{"formula": "a-Al2O3 with a crystalline W3Nb overlayer", "xc": "ML-r2SCAN", "remark": "a learned potential made the glass; this method failed a lab check", "eWF [eV]": 4.21}
{"formula": "a-ZrO2 with an IrTa3 overlayer", "xc": "ML-r2SCAN", "remark": "a learned potential made the glass; this method failed a lab check", "eWF [eV]": 3.96}
{"formula": "a-Al2O3 with a crystalline TaV overlayer, with 2 interfacial O atoms per nm²", "xc": "ML-r2SCAN", "remark": "a learned potential made the glass; this method failed a lab check", "eWF [eV]": 3.94}
{"formula": "a-HfSiO4 with a crystalline Cd overlayer", "xc": "ML-r2SCAN", "remark": "a learned potential made the glass; this method failed a lab check", "eWF [eV]": 4.18}
{"formula": "PtSr on amorphous Al2O3", "xc": "ML-r2SCAN", "remark": "a learned potential made the glass; this method failed a lab check", "eWF [eV]": 3.34}
{"formula": "a-SiO2 with an Os3Ba overlayer", "xc": "ML-r2SCAN", "remark": "a learned potential made the glass; this method failed a lab check", "eWF [eV]": 2.92}
{"formula": "a-HfO2 with a Ni3Ba overlayer", "xc": "ML-r2SCAN", "remark": "a learned potential made the glass; this method failed a lab check", "eWF [eV]": 3.41}
{"formula": "NbRe on amorphous Al2O3", "xc": "ML-r2SCAN", "remark": "a learned potential made the glass; this method failed a lab check", "eWF [eV]": 3.91}
{"formula": "a-HfO2 with a largely disordered Tl overlayer", "xc": "ML-r2SCAN", "remark": "a learned potential made the glass; this method failed a lab check", "eWF [eV]": 3.89}
{"formula": "a-ZrO2 with an AlSn overlayer", "xc": "ML-r2SCAN", "remark": "a learned potential made the glass; this method failed a lab check", "eWF [eV]": 3.73}
{"formula": "a-HfSiO4 with a crystalline CuMn overlayer", "xc": "ML-r2SCAN", "remark": "a learned potential made the glass; this method failed a lab check", "eWF [eV]": 4.43}
{"formula": "crystalline WIr on amorphous ZrO2 with 7 O/nm² between them", "xc": "ML-r2SCAN", "remark": "a learned potential made the glass; this method failed a lab check", "eWF [eV]": 5.13}